These calculated values have been blurred a little, so none is exact

rhombohedral AlLaO3, pair made of Mg replacing Al and Ca replacing La
functional: approximate HSE06
binding energy (positive if they attract) (Fermi level at the conduction band's bottom): -0.1 eV

rutile O2Ti (space group P42/mnm), pair made of Mg replacing Ti and Mg replacing Ti
functional: approximate HSE06
remark: sensitive to the host's soft mode; the host may rearrange around Mg_Ti–Mg_Ti(0)
binding energy (positive if they attract) (Mg_Ti(0) + Mg_Ti(0) → Mg_Ti–Mg_Ti(0)): 1.21 eV

c-In2O3, pair made of an In monovacancy and Mg replacing In
functional: approximate HSE06
transition level above valence band (-1/-3): 2.85 eV

4H-SiC (space group P63mc), Cl on C's site next to Si on C's site
functional: approximate HSE06
transition level above valence band (+3/+2): 1.85 eV

monoclinic HfO2 (space group P21/c), N on O's site next to S on O's site
functional: approximate HSE06
remark: a level of N_O–S_O may be missing
binding energy (positive if they attract) (between neutral defects): 1.08 eV

zinc-blende InP, pair made of an In monovacancy and C replacing P
functional: approximate HSE06
remark: C_P–v_In can rearrange into a lower defect; v_In can rearrange into a lower defect
binding energy (positive if they attract) (C_P(-1) + v_In(-2) → C_P–v_In(-3)): -0.3 eV

rutile GeO2, vacancy-assisted diffusion of substitutional Si on Ge sites, charge state -4
functional: approximate r²SCAN
migration barrier (along [0 0 1]): 2.89 eV

HfZrO4 (space group Pc), Ga on Hf's site next to Ga on Hf's site, an ordered alloy
functional: approximate HSE06
remark: the host may rearrange around Ga_Hf–Ga_Hf(0)
transition level above valence band (0/-2): 1.03 eV